Machine-learning estimates, not calculations

Al(111) on TaSi2(0001) (C40 structure); ML-r2SCAN+rVV10 (remark: this method has passed no lab check, and failed one on pairs that react); W_sep 2.94 J/m^2
Im-3m Li(110) on Pnma ZrGe(010); ML-r2SCAN+rVV10; W_sep 1.75 J/m^2
Nb(100)/Ba2CaWO6(110); ML-r2SCAN+rVV10 (remark: this method failed a lab check: work of separation); W_sep 2.36 J/m^2
AlF3(10-14)/RuSi(100); ML-r2SCAN+rVV10; W_sep 0.52 J/m^2
Zn(0001)/LiO(0001); ML-r2SCAN+rVV10 (remark: this method failed a lab check: work of separation); W_sep 0.96 J/m^2
bcc W(100)/Mo(110); ML-r2SCAN+rVV10; W_sep 5.99 J/m^2
Cmcm CaPtO3(110) on P42/nmc ZrO2(001); ML-r2SCAN+rVV10; W_sep 1.91 J/m^2
KErS2(10-14)/ZnSnAs2(110); ML-r2SCAN+rVV10; W_sep 0.53 J/m^2
In(101)/V2GaC(0001); ML-r2SCAN+rVV10; W_sep 2.96 J/m^2
KBr(110)/HfSe2(0001); ML-r2SCAN+rVV10; W_sep 0.21 J/m^2
Fm-3m Ir(100) on I4/mcm Ir3Si(001); ML-r2SCAN+rVV10; W_sep 6.25 J/m^2
YSe(100)/Nb3B4(001); ML-r2SCAN+rVV10; W_sep 1.91 J/m^2